A fitted model's guesses for materials that may not exist.

Q: What does ML-r2SCAN give for NiGe12IrW (Fm-3m)?
A: The incompressibility is 105 GPa.